Machine-learning estimates, not calculations

PtSn(10-11)/Sr2Nb5O9(001) interface
functional: ML-r2SCAN+rVV10
separation work: 1.67 J/m^2

TiIr3(100)/Ti3SiC2(0001) interface
functional: ML-r2SCAN+rVV10
separation work: 6.47 J/m^2

film of Sr(111) on Ti-terminated 211 MAX-structured Ti2AlC(0001)
functional: ML-r2SCAN+rVV10
remark: this method has passed no lab check, and failed one on pairs that react
ideal work of separation (W_sep): 1.91 J/m^2

film of Pd(111) on CrB-structured NbB(010)
functional: ML-r2SCAN+rVV10
remark: this method has passed no lab check, and failed one on pairs that react
ideal work of separation (W_sep): 4.94 J/m^2

I4/mmm TiAl3(001) on I41/a SrZnF4(001)
functional: ML-r2SCAN+rVV10
remark: this method failed a lab check: work of separation
separation work: 1.17 J/m^2

TiSi(001)/Sc2C(0001) interface
functional: ML-r2SCAN+rVV10
separation work: 2.47 J/m^2

Zr3Al3C5(0001)/Li2S(110) interface
functional: ML-r2SCAN+rVV10
remark: this method failed a lab check: work of separation
separation work: 1.06 J/m^2

Pm-3m MgAu(110) on C2/c BiO2(111)
functional: ML-r2SCAN+rVV10
remark: this method failed a lab check: work of separation
separation work: 3.94 J/m^2

Cmcm ZrSi2(021) on P42/mmc PtS(101)
functional: ML-r2SCAN+rVV10
remark: this method failed a lab check: work of separation
separation work: 2.06 J/m^2

P4/mmm TiAl(001) on F-43m CuI(110)
functional: ML-r2SCAN+rVV10
remark: this method failed a lab check: work of separation
separation work: 1.97 J/m^2

Pt2Ge(11-21)/K2Te(111) interface
functional: ML-r2SCAN+rVV10
remark: this method failed a lab check: work of separation
separation work: 0.6 J/m^2

LaRu2(111)/Li2AgSb(110) interface
functional: ML-r2SCAN+rVV10
remark: this method failed a lab check: work of separation
separation work: 1.69 J/m^2

MoB(001)/TiAl3(001) interface
functional: ML-r2SCAN+rVV10
separation work: 4.25 J/m^2

Ag2O(100)/trigonal La2O3(0001) interface
functional: ML-r2SCAN+rVV10
separation work: 1.02 J/m^2

SrHg(111)/Li(110) interface
functional: ML-r2SCAN+rVV10
separation work: 1.12 J/m^2

CaGa4O7(20-1)/BaMg2As2(0001) interface
functional: ML-r2SCAN+rVV10
separation work: 2.11 J/m^2

TiN(100)/Ba2PdF6(100) interface
functional: ML-r2SCAN+rVV10
remark: this method failed a lab check: work of separation
separation work: 1.49 J/m^2

Cr2AlC(0001)/BaTiF6(11-20) interface
functional: ML-r2SCAN+rVV10
remark: this method failed a lab check: work of separation
separation work: 0.75 J/m^2

I4/mcm Mo5Si3(110) on Fm-3m MnS(100)
functional: ML-r2SCAN+rVV10
remark: this method failed a lab check: work of separation
separation work: 1.7 J/m^2

Fm-3m Pt(110) on Fd-3m YIr2(110)
functional: ML-r2SCAN+rVV10
separation work: 4.41 J/m^2

K(111)/hexagonal La(0001) interface
functional: ML-r2SCAN+rVV10
separation work: 0.58 J/m^2

BaH2(001)/LaP(100) interface
functional: ML-r2SCAN+rVV10
separation work: 0.75 J/m^2

V(111)/Ti(0001) interface
functional: ML-r2SCAN+rVV10
separation work: 4.37 J/m^2

film of Rh(111) on tugarinovite-structured WO2(100)
functional: ML-r2SCAN+rVV10
remark: this method has passed no lab check, and failed one on pairs that react
ideal work of separation (W_sep): 2.23 J/m^2

Cd(0001)/Sr3BiN(110) interface
functional: ML-r2SCAN+rVV10
remark: this method failed a lab check: work of separation
separation work: 1.06 J/m^2

P4/mbm Nb3Si2(100) on Pnma NiSi(001)
functional: ML-r2SCAN+rVV10
separation work: 3.43 J/m^2

Ba2ZnO3(001)/LaYO3(100) interface
functional: ML-r2SCAN+rVV10
separation work: 1.37 J/m^2

Hf3Ge2(100)/YGa2(11-20) interface
functional: ML-r2SCAN+rVV10
separation work: 2.33 J/m^2

InTe(110)/SrTiO3(110) interface
functional: ML-r2SCAN+rVV10
remark: this method failed a lab check: work of separation
separation work: 0.51 J/m^2

TaIrTe4(001)/TaRu(111) interface
functional: ML-r2SCAN+rVV10
separation work: 1.82 J/m^2

ZrH2(112)/Sr(10-11) interface
functional: ML-r2SCAN+rVV10
separation work: 1.32 J/m^2

film of Re(0001) on spinel-structured ZnGa2O4(001)
functional: ML-r2SCAN+rVV10
remark: this method failed a lab check: a work of adhesion's change between two substrates
ideal work of separation (W_sep): 1.4 J/m^2